# Predictions of a model fitted to DFT for real and hypothetical materials

According to ML-r2SCAN+rVV10, amorphous 25La2O3–48.8SrO–26.2ZrO2 (mol%) (remark: a learned potential made the glass) has a Young's modulus (Y) of 72 GPa.